compound  symmetry  theory  highest phonon frequency ω_max [cm⁻¹]
La4P2S3  C2/m  ML-r2SCAN+rVV10  349